Surrogate-model predictions

| Formula | Functional | Remark | Work of separation [J/m2] |
|---|---|---|---|
| film of cubic Al(110) on trigonal Nd2O2S(0001) | estimated r2SCAN+rVV10 | this method failed a lab check: work of separation | 1.1 |
| film of orthorhombic Ba3GeO(010) on trigonal Sm2O2S(01-11) | estimated r2SCAN+rVV10 | - | 1 |
| film of hexagonal YCuO2(10-10) on orthorhombic FeSe2(010) | estimated r2SCAN+rVV10 | - | 0.6 |
| film of cubic BaNbO3(110) on tetragonal Si3Ge(110) [diamond structure (100)] | estimated r2SCAN+rVV10 | this method failed a lab check: work of separation | 1.3 |